ML-r²SCAN predicts that triclinic PtC10N2H8Hg2Cl2 (P-1, triclinic) has a r2SCAN-calculated gap in the absence of spin-orbit effects of 2.36 eV.